Values estimated by a neural network for possibly hypothetical materials (not first-principles results)

Task: estimate the ML-r2SCAN result for CaMg2Zn2Ru2 (space group R-3m).
Answer: least unscreened plasma energy over polarisations 2.4 eV